Machine-learning estimates, not calculations

We ran estimated r2SCAN on mobile interstitial Pd with charge +2 in HfO2 (monoclinic) and found that its migration barrier is 3.68 eV.

When one N atom in place of a host O atom directly beside an extra Mn atom between lattice sites in α-Al2O3 in R-3c is calculated with surrogate HSE06, the energy lowering upon pairing, N_O(-1) + Mn_i(-1) → N_O–Mn_i(-2) is -0.04 eV.